Estimates, from a fitted model

# ML-estimated band gap [eV]; ML-estimated thermal conductivity [W/(m K)]; ML-estimated volume per atom [Å³]; ML-estimated Debye characteristic temperature [K]; ML-estimated formation enthalpy [eV/atom]
K₂BaSnSe₄: 2.55 0.92 32 170 -1.36
AgY₃Se₅: 1.95 1.49 26 223 -1.78
Sr₃Te₂O: 3.08 2.13 30 206 -2.28
ZnY₂Se₄: 1.81 2.14 26 239 -1.76
Cd₂FeMoCl₄O₄: 2.50 1.30 19.4 223 -1.54
Zn₄In₂Te₂S₅: 2.34 2.06 24 243 -0.78
Cs9La13S24: 3.59 1.38 32 219 -2.19
Cd0.55Se0.69Ga0.45P0.31: 1.98 3.45 25 243 -0.66